Surrogate-model predictions for real and hypothetical materials (not first-principles results).

AgV₂S₄ in No. 227 was studied in ML-r2SCAN+rVV10, where its predicted electronic band gap equals 0.00 eV.
Within ML-r2SCAN+rVV10, K₂Ag₂SiTe₄ in No. 21 is found to have a predicted electronic band gap of 0.87 eV.
Within ML-DFT-r2SCAN, Al alloyed with B (T = 900 K) is found to have an intergranular segregation free energy of -0.75 eV.
The V_Zn defect in BaZnO₂ in No. 156 (in the growth that favours it most) was studied in ML-r2SCAN with HSE06 band edges (remark: further charges may be stable), where its energy of defect formation with the Fermi level at the gap centre equals 1.44 eV.
Within ML-r2SCAN+rVV10, melt-quenched amorphous Si₀.₆₃Mg₀.₂₃B₀.₁₄O₁.₇ (remark: a learned potential made the glass) is found to have a formation energy of -2.90 eV per atom.
Y(10-10)/monolayer WSSe (S side down) was studied in ML-r2SCAN+rVV10, where its work per unit area to rigidly separate the interface equals 2.60 J/m2.
Within ML-r2SCAN with HSE06 band edges, the SiGe(110)/MoIr₃ interface (remark: this method failed a lab check) is found to have an n-SBH of 0.72 eV.
Within ML-r2SCAN+rVV10 with HSE06 band edges, a CuAu(101) coating on LaInO₃(010) is found to have an n-SBH of 2.31 eV.